Machine-learning estimates for materials that may not exist (not simulated directly).

ML-r2SCAN meta-GGA predicts that BaB5O7F3 [Cmc21] has a maximum longitudinal piezoelectric voltage coefficient of 127 mV m/N.
ML-r²SCAN+U and HSE06 gives VFeBa2O7 [No. 8] a maximum longitudinal piezoelectric voltage coefficient of 57 mV m/N.
ML-r2SCAN meta-GGA predicts that Na2PtS2 [Cmc21] has a maximum longitudinal piezoelectric voltage coefficient of 23 mV m/N.
ML-r2SCAN meta-GGA gives ZnRa3Ge5O14 [No. 150] a maximum longitudinal piezoelectric voltage coefficient of 23 mV m/N.